{"formula": "a-Si0.8Dy0.2O1.9 gate dielectric on GaN", "xc": "ML-r2SCAN with hybrid band edges", "remark": "a learned potential made the glass; this method failed a lab check; 4f levels left out", "conduction band discontinuity (insulator relative to the semiconductor) [eV]": 3.54}